According to ML-r2SCAN, La4Mn4As3PO4 (space group P21) has a hole mass of 1.36 m_e.
At the ML-r²SCAN+U level, V$_8$O$_{21}$ (space group #2) shows a hole mass of 7.7 m_e.